Estimated by a model fitted to DFT

Task: estimate the surrogate HSE06 result for B on Hf's site next to F on O's site in monoclinic HfO2 in P21/c (remark: shallow levels aren't counted).
Answer: (+/0) charge transition level above the VBM 0.71 eV

Task: estimate the ML-HSE06 result for Nb on Mo's site next to Y on Mo's site in 2H-MoS2 in P63/mmc (remark: shallow levels aren't counted).
Answer: (2−/3−) charge transition level above the VBM 1.04 eV

Task: estimate the surrogate HSE06 result for the N–vacancy complex (N_B–V_B) in h-BN (remark: shallow levels aren't counted).
Answer: (+/0) charge transition level above the VBM 1.39 eV

Task: estimate the surrogate HSE06 result for the H–Li complex (H_i–Li_i) in zinc-blende Si0.5Ge0.5 (an ordered alloy) (remark: shallow levels aren't counted).
Answer: (2+/0) charge transition level above the VBM 0 eV

Task: estimate the ML-predicted HSE06 result for Al on La's site next to Ta on La's site in hexagonal La2O3 in P-3m1 (remark: shallow levels aren't counted).
Answer: (−/2−) charge transition level above the VBM 5.05 eV

Q: What does ML-HSE06 give for Zr on Si's site next to a vacancy of N in Si2N2O in Cmc21 (remark: shallow levels aren't counted)?
A: The (0/−) charge transition level above the VBM is 3.39 eV.

Task: estimate the estimated HSE06 result for the Al–Lu complex (Al_Sn–Lu_Sn) in rutile SnO2 in P4_2/mnm, #136 (remark: shallow levels aren't counted).
Answer: (−/2−) charge transition level above the VBM 1.53 eV

Q: What does estimated HSE06 give for the Mg–Mo complex (Mg_Al–Mo_Al) in alpha-Al2O3 (remark: shallow levels aren't counted)?
A: The (+/0) charge transition level above the VBM is 3.1 eV.

Q: What does ML-predicted HSE06 give for Fe on W's site next to interstitial Cu in 2H-WS2 in P63/mmc (remark: shallow levels aren't counted)?
A: The (+/−) charge transition level above the VBM is 0.39 eV.

Q: What does ML-predicted HSE06 give for the Hf–Mo complex (Hf_Zr–Mo_Zr) in monoclinic ZrO2 (remark: shallow levels aren't counted)?
A: The (+/0) charge transition level above the VBM is 3.25 eV.

Q: What does ML-estimated HSE06 give for the C–P complex (C_O–P_O) in beta-Ga2O3 (remark: shallow levels aren't counted)?
A: The (3+/+) charge transition level above the VBM is 2.36 eV.

Task: estimate the ML-predicted HSE06 result for interstitial H next to interstitial Mn in β-Si3N4 in P63/m (remark: shallow levels aren't counted).
Answer: (+/0) charge transition level above the VBM 2.74 eV

Q: What does surrogate HSE06 give for the I–Mn complex (I_O–Mn_Hf) in monoclinic ordered Hf0.5Zr0.5O2 in Pc, #7 (an ordered alloy) (remark: shallow levels aren't counted)?
A: The (+/0) charge transition level above the VBM is 1.63 eV.

Task: estimate the estimated HSE06 result for Y on Ga's site next to Zn on Ga's site in wurtzite GaN in P63mc (remark: shallow levels aren't counted).
Answer: (0/−) charge transition level above the VBM 0.4 eV

Q: What does ML-estimated HSE06 give for Ba on Y's site next to Ca on Y's site in cubic Y2O3 in Ia-3 (remark: shallow levels aren't counted)?
A: The (0/−) charge transition level above the VBM is 1.01 eV.

Q: What does surrogate HSE06 give for Mg on Zn's site next to P on O's site in InGaZnO4 in P2/m (an ordered alloy) (remark: shallow levels aren't counted)?
A: The (+/0) charge transition level above the VBM is 1.99 eV.

Task: estimate the ML-estimated HSE06 result for interstitial Fe next to interstitial Li in anatase TiO2 in I41/amd (remark: shallow levels aren't counted).
Answer: (4+/3+) charge transition level above the VBM 1.5 eV

Task: estimate the surrogate HSE06 result for the Ag–K complex (Ag_Si–K_i) in low quartz (SiO2) (remark: shallow levels aren't counted).
Answer: (+/0) charge transition level above the VBM 0.75 eV

Task: estimate the ML-estimated HSE06 result for the F–Mn complex (F_Ca–Mn_i) in cubic calcium fluoride (CaF2) in Fm-3m, #225 (remark: shallow levels aren't counted).
Answer: (2−/3−) charge transition level above the VBM 7.21 eV

Q: What does ML-estimated HSE06 give for Mn on C's site next to Sn on Si's site in 4H-SiC in P63mc (remark: shallow levels aren't counted)?
A: The (0/−) charge transition level above the VBM is 2.26 eV.

Q: What does ML-estimated HSE06 give for the Mg–Se complex (Mg_Zn–Se_O) in wurtzite ZnO (remark: shallow levels aren't counted)?
A: The (+/0) charge transition level above the VBM is 0.29 eV.

Q: What does ML-HSE06 give for Ga on P's site next to a vacancy of P in zinc-blende InP in F-43m (remark: shallow levels aren't counted)?
A: The (+/0) charge transition level above the VBM is 0.74 eV.

Task: estimate the estimated HSE06 result for the Si–Te complex (Si_C–Te_C) in cubic C in Fd-3m, #227 (remark: shallow levels aren't counted).
Answer: (+/0) charge transition level above the VBM 3.19 eV

Q: What does ML-HSE06 give for the Sr–Ta complex (Sr_W–Ta_W) in 2H-WSe2 in P6_3/mmc, #194 (remark: shallow levels aren't counted)?
A: The (+/0) charge transition level above the VBM is 0.08 eV.

Q: What does ML-HSE06 give for the Cl–Y complex (Cl_Se–Y_Zn) in cubic ZnSe (remark: shallow levels aren't counted)?
A: The (2+/0) charge transition level above the VBM is 2.19 eV.

Q: What does ML-predicted HSE06 give for interstitial N next to interstitial Na in rutile GeO2 in P42/mnm (remark: shallow levels aren't counted)?
A: The (2+/+) charge transition level above the VBM is 1.49 eV.

Task: estimate the ML-HSE06 result for an Al-vacancy complex (Al_Si–V_Si) in diamond cubic Si (remark: shallow levels aren't counted).
Answer: (0/−) charge transition level above the VBM 0.57 eV

Q: What does ML-estimated HSE06 give for the Ga–Ge complex (Ga_Si–Ge_Si) in hafnon (HfSiO4) (remark: shallow levels aren't counted)?
A: The (−/3−) charge transition level above the VBM is 6.14 eV.

Task: estimate the ML-predicted HSE06 result for the In–Sc complex (In_As–Sc_Ga) in CuAu-I ordered In0.5Ga0.5As (an ordered alloy) (remark: shallow levels aren't counted).
Answer: (0/−) charge transition level above the VBM 0.48 eV

Task: estimate the surrogate HSE06 result for the I–Nb complex (I_P–Nb_Ga) in zinc-blende GaP (remark: shallow levels aren't counted).
Answer: (2+/+) charge transition level above the VBM 1.34 eV

Task: estimate the ML-predicted HSE06 result for the Cl–Li complex (Cl_O–Li_Si) in tetragonal ZrSiO4 in I4_1/amd, #141 (remark: shallow levels aren't counted).
Answer: (2+/+) charge transition level above the VBM 0.87 eV

Q: What does ML-estimated HSE06 give for the Nb–Ta complex (Nb_Ce–Ta_Ce) in cubic CeO2 (remark: shallow levels aren't counted)?
A: The (+/0) charge transition level above the VBM is 3.15 eV.